According to ML-r²SCAN+rVV10, B28Sb3H6I3O12 (Cm) has an electron mass (along c) of 2.25 m_e. According to ML-r2SCAN meta-GGA, SnGa12O19 (P63/mmc) has an electron mass (along c) of 0.57 m_e. At the ML-r²SCAN+rVV10 level, Rb2KSbS4 (I-42m) shows an electron mass (along c) of 0.84 m_e. At the ML-r²SCAN+U level, K2Fe2(As2O7)F2 (Pbcn) shows an electron mass (along c) of 0.53 m_e. According to ML-r2SCAN meta-GGA, ZrAs2S6 (P42/m) has an electron mass (along c) of 0.56 m_e. According to ML-r2SCAN meta-GGA, Cs2ZrMo3O12 (C2/c) has an electron mass (along c) of 2.74 m_e. According to ML-r2SCAN meta-GGA, SrZn2Ta2O8 (P-3) has an electron mass (along c) of 0.61 m_e. According to ML-r²SCAN+rVV10, Fr3CsTh2Br12 (Immm) has an electron mass (along c) of 15.5 m_e. According to ML-r²SCAN+rVV10, CsRbLa2Po4 (R-3m) has an electron mass (along c) of 0.96 m_e. According to ML-r²SCAN+rVV10, BaSrMgAs2 (Cmc21) has an electron mass (along c) of 0.76 m_e. At the ML-r²SCAN+rVV10 level, C16H14ZnN8 (P21/c) shows an electron mass (along c) of 5.0 m_e. At the ML-r²SCAN+rVV10 level, RbK2Bi3S6 (P-3m1) shows an electron mass (along c) of 2.24 m_e. At the ML-r2SCAN meta-GGA level, La3AlGa6O15 (R-3) shows an electron mass (along c) of 0.41 m_e. At the ML-r²SCAN+U+rVV10 level, Mg2MnV2H2Cl14 (C2/c) shows an electron mass (along c) of 10.8 m_e. At the ML-r2SCAN meta-GGA level, GaC3N5 (P21/c) shows an electron mass (along c) of 1.63 m_e. At the ML-r²SCAN+rVV10 level, Sr2SeS (R-3m) shows an electron mass (along c) of 0.39 m_e. According to ML-r2SCAN meta-GGA, CuNbO4 (Imma) has an electron mass (along c) of 21.6 m_e. At the ML-r2SCAN meta-GGA level, NaSr4Ga2B8O18Br3 (P42nm) shows an electron mass (along c) of 0.54 m_e. At the ML-r2SCAN meta-GGA level, Sc4BeCrTeS8 (P3m1) shows an electron mass (along c) of 3.5 m_e. At the ML-r2SCAN meta-GGA level, SmVWO7 (I41/amd) shows an electron mass (along c) of 1.73 m_e. At the ML-r2SCAN meta-GGA level, Hf2Pt2AlBi (I-42d) shows an electron mass (along c) of 0.97 m_e. According to ML-r2SCAN meta-GGA, Sr4PtO6 (R-3c) has an electron mass (along c) of 3.5 m_e. According to ML-r2SCAN meta-GGA, Sr2BiAsO6 (R-3) has an electron mass (along c) of 0.39 m_e. At the ML-r²SCAN+U level, NiTi4(PO4)6 (R-3) shows an electron mass (along c) of 20.6 m_e.